Machine-learning estimates, not calculations

ML-DFT-HSE06 gives the Cd-F pair (Cd_Hf–Fᵢ) in Hf1 O2 (Pca2₁) (remark: shallow levels aren't counted) an ε(-/3-) − E_v of 1.76 eV.

ML-predicted DFT-r2SCAN predicts that Co hopping between interstitial positions in C (Fd3̄m) (diamond-cubic, q=+3) has a migration barrier of 1.83 eV.

surrogate DFT-HSE06 predicts that Be on Ti's site next to interstitial Li in rutile TiO2 (P42/mnm) (remark: shallow levels aren't counted) has an ε(+/-) − E_v of 0.67 eV.

ML-estimated DFT-HSE06 gives the B-Zn pair (B_Si–Zn_Si) in β-Si₃N₄ an E_b (B_Si⁰ + Zn_Si⁰ + h⁺ → (B_Si-Zn_Si)⁺, isolated defects minus complex) of 0.73 eV.

estimated DFT-HSE06 predicts that Cu on Si's site next to N on O's site in Si2N2O (Cmc21) (remark: shallow levels aren't counted) has an ε(2+/+) − E_v of 0 eV.

ML-predicted DFT-HSE06 gives a Sn-on-Ga substitution adjacent to interstitial vanadium in zinc-blende GaAs (F4̄3m) an E_b (Sn_Ga⁺ + vanadiumᵢ⁰ → (Sn_Ga-vanadiumᵢ)⁺, isolated defects minus complex) of 0.08 eV.

surrogate DFT-HSE06 predicts that Ga on B's site next to Sr on B's site in h-BN (P63/mmc) (remark: shallow levels aren't counted) has an E_c − ε(-/2-) of 0.09 eV.

ML-predicted DFT-HSE06 gives the Ag-Ca pair (Ag_Mg–Ca_Mg) in B1 MgO (remark: shallow levels aren't counted) an acceptor ionization energy (0/-) of 2.31 eV.

ML-estimated DFT-HSE06 gives Mo on Ga's site next to interstitial F in zinc-blende GaP (F-43m) an E_b (Mo_Ga⁰ + Fᵢ⁻ → (Mo_Ga-Fᵢ)⁻, isolated defects minus complex) of 0.36 eV.

ML-DFT-HSE06 gives a Sb-on-In substitution adjacent to interstitial vanadium in cubic In₂O₃ an E_b (Sb_In²⁺ + vanadiumᵢ³⁺ → (Sb_In-vanadiumᵢ)⁵⁺, isolated defects minus complex) of -1.76 eV.

ML-predicted DFT-r2SCAN gives diffusion of O-site Se via O vacancies in Al5 O12 Y3 (Ia3̄d) (garnet, q=0) a migration barrier of 3.93 eV.

estimated DFT-HSE06 gives Ag on Al's site next to La on Al's site in α-Al2O3 (R-3c) (remark: shallow levels aren't counted) an acceptor ionization energy (0/-) of 1.63 eV.

estimated DFT-HSE06 gives the As-Co pair (As_Cu–Coᵢ) in cuprite Cu₂O an E_b (p-type limit, E_F = E_v, isolated defects minus complex) of -1.08 eV.

ML-estimated DFT-HSE06 gives the Be-F pair (Be_Si–Fᵢ) in zinc-blende Si₀.₅Ge₀.₅ (modeled as an ordered alloy) an E_b (Be_Si²⁻ + Fᵢ⁺ → (Be_Si-Fᵢ)⁻, isolated defects minus complex) of 1.13 eV.

ML-estimated DFT-HSE06 gives Be on Zr's site next to a vacancy of Si in ZrSiO4 (I41/amd) an E_b (Be_Zr²⁻ + Va_Si⁴⁻ → (Be_Zr-Va_Si)⁶⁻, isolated defects minus complex) of -1.8 eV.

ML-estimated DFT-HSE06 gives N hopping between interstitial positions in O2 Si1 (P3₂21) (α-quartz, q=0) a migration barrier of 1.4 eV.

ML-estimated DFT-HSE06 predicts that the vacancy-vacancy pair (Va_O–Va_O) in monoclinic ZrO₂ (P2₁/c) has an E_b (Va_O⁻ + Va_O⁰ → (Va_O-Va_O)⁻, isolated defects minus complex) of 0.3 eV.

ML-predicted DFT-HSE06 gives the Te-H pair (Te_O–Hᵢ) in α-BeO (remark: shallow levels aren't counted) an E_c − ε(3+/+) of 8.58 eV.

ML-estimated DFT-HSE06 gives the N-Ni pair (N_O–Niᵢ) in rhombohedral LaAlO₃ (R3̄c) (remark: shallow levels aren't counted) an ε(3+/2+) − E_v of 1.28 eV.

ML-predicted DFT-HSE06 gives the Pd-Na pair (Pd_Si–Naᵢ) in diamond cubic Si (Fd3̄m) (remark: shallow levels aren't counted) an acceptor ionization energy (0/-) of 0.94 eV.

ML-DFT-HSE06 gives the Ga-Mg pair (Ga_Ca–Mg_Ca) in Ca1 F2 (Fm3̄m) an E_b (Ga_Ca²⁻ + Mg_Ca⁻ → (Ga_Ca-Mg_Ca)³⁻, isolated defects minus complex) of 0.33 eV.

surrogate DFT-HSE06 predicts that the Ba-Cd pair (Ba_Hf–Cd_Si) in zircon-type HfSiO₄ has an E_b (Ba_Hf²⁻ + Cd_Si²⁻ → (Ba_Hf-Cd_Si)⁴⁻, isolated defects minus complex) of -1.25 eV.

ML-predicted DFT-HSE06 predicts that the I-K pair (I_N–K_Al) in wurtzite AlN (P6₃mc) (remark: shallow levels aren't counted) has an ε(0/2-) − E_v of 5.23 eV.

surrogate DFT-HSE06 gives Mo on In's site next to interstitial H in zinc-blende InP (F-43m) an E_b (Mo_In⁺ + Hᵢ⁺ → (Mo_In-Hᵢ)²⁺, isolated defects minus complex) of 0.27 eV.